Approximate values from a learned model (not calculations).

Crystal & Functional & Remark & Energy of formation (E$_{form}$) [eV per atom] \\
\hline
amorphous Si85Al13Ta2 oxide & ML-r²SCAN & a learned potential made the glass & -2.93 \\
glassy Si$_{0.58}$Ti$_{0.3}$Y$_{0.12}$O$_{1.77}$N$_{0.11}$ & ML-r²SCAN & a learned potential made the glass & -2.93 \\
amorphous As24Ge16Ga15S45 & ML-r2SCAN+D3 & a learned potential made the glass & -0.29 \\
amorphous La35Al34As31 oxide & ML-r²SCAN & a learned potential made the glass & -3.00 \\
glassy Si$_{0.87}$Ti$_{0.13}$O$_{1.38}$N$_{0.41}$ & ML-r²SCAN & a learned potential made the glass & -2.43 \\
amorphous La39Si38Ta12Sc11 oxide & ML-r²SCAN & a learned potential made the glass & -3.37 \\
glassy S$_{53}$Ge$_{26}$Se$_{11}$Si$_5$Sb$_5$ & ML-r2SCAN+D3 & a learned potential made the glass & -0.29 \\
glassy Si$_{0.75}$La$_{0.25}$O$_{1.39}$N$_{0.33}$ & ML-r²SCAN & a learned potential made the glass & -2.73 \\
glassy Si$_{0.67}$La$_{0.22}$Ti$_{0.11}$O$_{1.09}$N$_{0.54}$ & ML-r²SCAN & a learned potential made the glass & -2.46 \\
glassy Si$_{73}$Ga$_{19}$Ge$_8$ & ML-r2SCAN+D3 & a learned potential made the glass & -0.47 \\
glassy Se$_{46}$As$_{20}$Te$_{18}$Si$_{16}$ & ML-r2SCAN+D3 & a learned potential made the glass & -0.15 \\
glassy Se$_{55}$Si$_{24}$Ge$_{21}$ & ML-r2SCAN+D3 & a learned potential made the glass & -0.23 \\
amorphous As50Al28Sc22 oxide & ML-r²SCAN & a learned potential made the glass & -2.62 \\
glassy SiO$_2$-Y$_2$O$_3$-MgO (molar ratio 64:14.3:21.7) & ML-r²SCAN & a learned potential made the glass & -3.16 \\
glassy S$_{74}$As$_{11}$Si$_{10}$Ge$_5$ & ML-r2SCAN+D3 & a learned potential made the glass & -0.23 \\
glassy SiO$_2$-Al$_2$O$_3$-Y$_2$O$_3$ (molar ratio 73.4:13.9:12.7) & ML-r²SCAN & a learned potential made the glass & -3.13 \\